ML-r2SCAN predicts that LaSc4Y (space group Cmcm, No. 63) has a shear modulus of 26 GPa.